Machine-learned estimates follow: all values approximate what the named method would give, and none is a calculation or measurement. Some random noise has been added.

In this work, the pair binding energy (energy cost of separating the pair) for neutral pair from neutral constituents for a complex of Ga-site Ag and interstitial Cl in GaSb (gallium antimonide) at the ML-hybrid DFT (HSE06) level is 0.7 eV.
With the ML-hybrid DFT (HSE06) functional, the E_bind for neutral defects (positive if bound) for an Agᵢ-Hfᵢ pair in 2H-aluminum nitride works out to 0.4 eV.
Question: For the Tl(0001)/W₂C(101) (ζ-Fe2N type) interface with 12.5 atoms of S per square nanometre (remark: this method has passed no lab check, and failed one on pairs that react), what is the work of separation (relaxed, with the impurity staying on whichever surface gives the lower energy) in ML-r2SCAN+rVV10? Answer: about 0.9 J m⁻².
The ML-hybrid DFT (HSE06) number for the binding energy (positive if they attract) (between neutral defects) of Zn$_{Ge}$-Co$_{Ge}$ in germanium is about 0.2 eV.
Next is Ni(111) deposited over an amount of N equivalent to 0.14 ML on AlF₃(112̄0) (rhombohedral trifluoride type) (remark: this method failed a lab check: a work of adhesion's change between two substrates), where ML-r2SCAN+rVV10 puts the relaxed adhesion energy (work per area to split the interface, minimized over which surface keeps the impurity) at about 0.3 J m⁻².
The work of adhesion (energy per area to part the interface into relaxed surfaces, leaving the impurity where the energy is lower) that ML-DFT (r2SCAN) assigns to the Au(111)/Y₂SiO₅(1̄11) (X2 oxyorthosilicate type) stack with 0.55 ML of O between the layers (remark: not checked against measurements) is 0.7 J m⁻².
Our ML-DFT (r2SCAN) estimate of the relaxed separation energy per unit area for an interface holding 0.41 ML of B between Ni(111) and SnO₂(110) (rutile type) (remark: not checked against measurements) is 2.57 J m⁻².
The ML-hybrid DFT (HSE06) prediction for the E_b (neutral pair from neutral constituents, > 0 is attractive) of a nearest-neighbor Mn_i–Ag_Hf pair in zircon-type HfSiO4 is about 6.63 eV.
Based on ML-DFT (r2SCAN), the segregation energy for a single Zr interstitial at the interface between La and Si(001) (remark: an idealized interface) is estimated at -1.8 eV.
For the defect binding energy (pair and separate parts all uncharged, positive means bound) of Ti at a site normally held by Mo paired with an added W atom on top of the layer at nearest-neighbour distance in single-layer MoSe₂, ML-hybrid DFT (HSE06) yields 1.27 eV.
We consider a complex of sulfur incorporated on the nitrogen sublattice and lithium in an interstitial position in wurtzite AlN, for which the ML-hybrid DFT (HSE06) pair binding energy (neutral defects, isolated defects minus complex) is 0.9 eV.
As for the Pd(111)/C-terminated WC(0001) (tungsten carbide type) interface after the addition of C impurities at 2.3e14 cm⁻² (remark: not checked against measurements), the work of separation (relaxed separated slabs minus the joined interface, per unit area, with the impurity on its preferred side) with ML-DFT (r2SCAN) comes out at 3.4 J m⁻².
Using ML-DFT (r2SCAN), we find that the segregation energy per dopant atom for the Ta_i defect located at the Si(111)/Mg boundary (remark: an idealized interface) is -1.1 eV.
The short answer is that the ML-hybrid DFT (HSE06) trap binding energy (last interstitial only, all species neutral, positive if trapped) for an interstitial Sc atom bound to a vacancy decorated with four Be on adjacent substitutional sites in silicon-I is 2.8 eV.
In the case of a single Ge atom replacing Si at the interface of Si(001) with an overlayer of Pt₃Ga (relaxed from COD 1523390) (remark: an idealized interface), the segregation energy per dopant atom from ML-DFT (r2SCAN) is 0.0 eV.
Turning to an interface between amorphous La₂O₃ and Si(001) containing the Ni_i defect (remark: an idealized interface; a learned potential made the glass), the ML-DFT (r2SCAN) dopant segregation energy (positive if the dopant prefers the semiconductor interior to every interface site) amounts to 0.29 eV.
For S on O's site next to Sb on O's site in wurtzite ZnO (P63mc), ML-hybrid DFT (HSE06) gives the binding energy (positive if they attract) (between neutral defects) as -0.2 eV.
